## La6Y8Bi9As3 in No. 63
ML-r2SCAN+rVV10 results
density of electronic states at εF: 0.466 per eV per atom

## SrEr2Fe4Ir3Os4 in No. 123
ML-r2SCAN results
VLT (10 nm film): 17.4 %

## Fd-3m ZnCr2O4(110) on P3221 SiO2(10-10)
ML-r2SCAN+rVV10 with HSE06 band edges results
band offset CBM(ZnCr2O4) − CBM(SiO2): -1.52 eV

## In4ZnSnN2 in No. 187
ML-r2SCAN results
unscreened Drude plasma energy: 5.20 eV

## CaNiPt2Ga4 in No. 166
ML-r2SCAN results
resistivity–mean free path product along the best axis: 10.2 ×10⁻¹⁶ Ω m²

## YNi6Sn2Sb3 in No. 129
ML-r2SCAN results
elastic stiffness C33: 180 GPa

## potassium hexafluoroiridate(V) (KIrF6) in No. 42
ML-r2SCAN results
E_coh (SOC): 3.71 eV atom⁻¹

## Al7Mo16TcO56 in No. 1
ML-r2SCAN results
maximum on-site magnetic moment: 1.55 μ_B

## Ag2Te2Se in No. 2
ML-r2SCAN+rVV10 results
E_coh (SOC): 2.68 eV atom⁻¹

## Ag6TaNbTe8 in No. 115
ML-r2SCAN+rVV10 results
max. phonon frequency: 232 cm^-1

## Pt2ZnSi2 in No. 12
ML-r2SCAN results
elastic stiffness C13: 102 GPa

## Na2O2 in P-62m
ML-r2SCAN results
vibrational Helmholtz free energy at 50 K: 54.1 meV per atom

## PoTeC4O4 in No. 2
ML-HSE06 results
predicted minimum vertical band gap in the presence of SOC: 1.42 eV

## Na6NiCl8 in P1
ML-r2SCAN+U+rVV10 results
predicted minimum direct energy gap: 3.64 eV

## Sc2CuMoO6 in No. 12
ML-r2SCAN+U and HSE06 results
clamped-ion polarisability: 16.3 Å³ per formula unit

## La2MgRu2 in No. 127
ML-r2SCAN results
absorptance averaged over the solar spectrum in the opaque limit: 39.5 %